None of the values below was calculated or measured; each is a machine-learned estimate of what the named method would yield. Some random noise has been added.

Density functional theory with ML-estimated DFT (r2SCAN) puts the work of separation (relaxed, with the impurity staying on whichever surface gives the lower energy) for Ga(010) bonded to Sr-ended SrVO3(001) with N at a coverage of 0.38 ML in between (remark: not checked against measurements) at 0.9 J m⁻².
For reference, the ML-estimated hybrid DFT (HSE06) total complex binding energy (summed formation energies of the neutral constituents minus that of the neutral cluster) for a vacancy decorated with one Bi and three Te on adjacent substitutional sites in diamond-cubic Ge (Fd-3m) is 8.79 eV.
If ML-estimated DFT (r2SCAN) is used for the F interstitial at the interface that Ge(110) forms with VSi2 (remark: an idealized interface), the resulting segregation energy is -1.1 eV.
For the Na_i defect held at the dopant-decorated vacancy S3V in silicon (remark: all defects neutral), the interstitial trapping energy at the ML-estimated hybrid DFT (HSE06) level of theory is 2.8 eV.
As for a film of Fe(110) on SrF2(111) with 0.40 ML of B at the interface (remark: this method failed a lab check: a work of adhesion's change between two substrates), the interfacial work of separation (both surfaces relaxed, impurity retained by the one that binds it more strongly) with ML-estimated r²SCAN+rVV10 comes out at 0.5 J m⁻².
